Output of a DFT surrogate for possibly hypothetical materials:

[ML-r2SCAN] amorphous Zn47Si25Sn20In8 oxide (remark: a learned potential made the glass): DC dielectric constant = 11
[ML-r2SCAN] aluminum silicon oxynitride glass (Si/(Al+Si) = 0.11, N/(N+O) = 0.41) (remark: a learned potential made the glass): DC dielectric constant = 9